Calculated results with some random noise added

formula  space group  case  functional  remark  result
wurtzite aluminium nitride  P6$_3$mc  Zn$_{\mathrm{Al}}$–Si$_{\mathrm{Al}}$ pair  approximate HSE06  -  E$_{bind}$ for neutral defects (positive if bound) 5.7 eV
rutile (titanium(IV) oxide)  -  V$_{\mathrm{O}}$–Mg$_{\mathrm{Ti}}$ pair  approximate HSE06  sensitive to the host's soft mode  E$_{bind}$ for (Mg$_{\mathrm{Ti}}$–V$_{\mathrm{O}}$)[-] formed from Mg$_{\mathrm{Ti}}$[2-] + V$_{\mathrm{O}}$[+] (positive if bound) 0.23 eV
rhombohedral lanthanum aluminum oxide  -  P$_{\mathrm{i}}$ diffusion, q=-1  approximate HSE06  r2SCAN's barrier changed by -0.32 eV from the smaller supercell to the larger, so it may not be converged in the cell's size  migration barrier for 3D percolation 1.09 eV
ferroelectric orthorhombic hafnium dioxide  -  Y$_{\mathrm{Hf}}$–Si$_{\mathrm{Hf}}$ pair  approximate HSE06  -  E$_{bind}$ for E$_F$ at midgap (positive if bound) 0.44 eV
bixbyite scandium(III) oxide  -  Ni$_{\mathrm{i}}$ diffusion, q=+2, unpaired electrons: 2  approximate r2SCAN  -  migration barrier for 3D percolation 1.52 eV
ordered Hf$_{0.5}$Zr$_{0.5}$O$_2$  Pc  Ta$_{\mathrm{Hf}}$–Si$_{\mathrm{Hf}}$ pair, an ordered alloy  approximate HSE06  -  E$_{bind}$ for (Si$_{\mathrm{Hf}}$–Ta$_{\mathrm{Hf}}$)[+] formed from Si$_{\mathrm{Hf}}$[0] + Ta$_{\mathrm{Hf}}$[+] (positive if bound) 0.18 eV
β-trisilicon tetranitride  P6$_3$/m  V$_{\mathrm{N}}$–Si$_{\mathrm{N}}$ pair  approximate HSE06  -  E$_{bind}$ for (Si$_{\mathrm{N}}$–V$_{\mathrm{N}}$)[0] formed from Si$_{\mathrm{N}}$[+] + V$_{\mathrm{N}}$[-] (positive if bound) 2.55 eV
α-quartz SiO2  P3221  C on Si's site next to interstitial K  approximate HSE06  the host may rearrange around C_Si–K_i(-1); the host may rearrange around K_i(-1)  E$_{bind}$ for (C$_{\mathrm{Si}}$–K$_{\mathrm{i}}$)[-] formed from C$_{\mathrm{Si}}$[0] + K$_{\mathrm{i}}$[-] (positive if bound) 1.97 eV
2H-tungsten(IV) sulfide  -  V$_{\mathrm{W}}$–Ta$_{\mathrm{W}}$ pair  approximate HSE06  Ta_W–v_W(-3) may not be converged  E$_{bind}$ for (Ta$_{\mathrm{W}}$–V$_{\mathrm{W}}$)[3-] formed from Ta$_{\mathrm{W}}$[-] + V$_{\mathrm{W}}$[2-] (positive if bound) -0.59 eV
Si2N2O  Cmc21  C on N's site next to a vacancy of N  approximate HSE06  C_N–v_N can rearrange into a lower defect; at or just beyond a band edge in HSE06  (2-/3-) thermodynamic transition level above the valence band edge 7.2 eV
tetragonal strontium titanium oxide  I4/mcm  V$_{\mathrm{Ti}}$–V$_{\mathrm{O}}$ pair  approximate HSE06  sensitive to the host's soft mode; the perfect host can distort, which the reference lacks; the host may rearrange around v_O–v_Ti(+1)  (+/2-) thermodynamic transition level above the valence band edge 0.96 eV
c-indium sesquioxide  -  Mg$_{\mathrm{In}}$–F$_{\mathrm{O}}$ pair  approximate HSE06  -  E$_{bind}$ for E$_F$ at midgap (positive if bound) 0.36 eV
4H-carborundum  -  O$_{\mathrm{i}}$–O$_{\mathrm{C}}$ pair  approximate HSE06  -  E$_{bind}$ for neutral defects (positive if bound) 4.68 eV
zinc blende ZnTe  -  V$_{\mathrm{Te}}$–P$_{\mathrm{Te}}$ pair  approximate HSE06  the host may rearrange around P_Te–v_Te(-1); P_Te–v_Te can rearrange into a lower defect; v_Te can rearrange into a lower defect  E$_{bind}$ for (P$_{\mathrm{Te}}$–V$_{\mathrm{Te}}$)[-] formed from P$_{\mathrm{Te}}$[-] + V$_{\mathrm{Te}}$[0] (positive if bound) -0.19 eV
wurtzite ZnO  P63mc  Cu on Zn's site next to N on O's site  approximate HSE06  -  acceptor ionization energy (0/-) 1.72 eV
diamond-cubic carbon  -  Au$_{\mathrm{i}}$ diffusion, q=+1  approximate r2SCAN  -  migration barrier for 3D percolation 5.12 eV
hafnon (hafnium(IV) silicate)  -  N$_{\mathrm{O}}$–Al$_{\mathrm{Si}}$ pair  approximate HSE06  Al_Si–N_O(+4) has rearranged away from the named sites  (4+/3+) thermodynamic transition level below the conduction band edge 5.64 eV
hexagonal gallium mononitride  -  V$_{\mathrm{Ga}}$–O$_{\mathrm{N}}$ pair  approximate HSE06  -  E$_{bind}$ for (O$_{\mathrm{N}}$–V$_{\mathrm{Ga}}$)[+] formed from O$_{\mathrm{N}}$[+] + V$_{\mathrm{Ga}}$[0] (positive if bound) 0.98 eV
bulk 2H-molybdenum(IV) sulfide  -  Cu$_{\mathrm{i}}$ diffusion, q=+1  approximate r2SCAN  -  barrier to migration along the (0 0 1) plane 0.54 eV
zinc blende Si$_{0.5}$Ge$_{0.5}$  -  H$_{\mathrm{i}}$–Sb$_{\mathrm{Si}}$ pair, an ordered alloy  approximate HSE06  Sb_Si–H_i(0) can rearrange into a lower defect; Sb_Si–H_i can rearrange into a lower defect  E$_{bind}$ for neutral defects (positive if bound) 1.47 eV
zinc-blende GaP  F-43m  O on P's site next to Te on P's site  approximate HSE06  the host may rearrange around O_P–Te_P(0)  (2+/0) thermodynamic transition level below the conduction band edge 1.64 eV
InGaZnO4  P2/m  Al on Zn's site next to a vacancy of In, an ordered alloy  approximate HSE06  Al_Zn–v_In(+1) can rearrange into a lower defect; the host may rearrange around Al_Zn–v_In(+1); Al_Zn–v_In can rearrange into a lower defect  (+/-) thermodynamic transition level above the valence band edge 1.13 eV
zinc blende ZnSe  -  Hf$_{\mathrm{i}}$ diffusion, q=+2  approximate r2SCAN  -  migration barrier for 3D percolation 1.36 eV
cuprite (dicopper oxide)  -  V$_{\mathrm{O}}$–Zn$_{\mathrm{Cu}}$ pair  approximate HSE06  -  acceptor ionization energy (0/-) 1.97 eV